# Learned estimates of DFT results for real and hypothetical materials (not simulated directly)

Crystal; Functional; Remark; E_F − E_v at the interface [eV]
α-Ga2O3(0001) with a ScNiSi overlayer; ML-r2SCAN with HSE06 band edges; this method failed a lab check; 4.65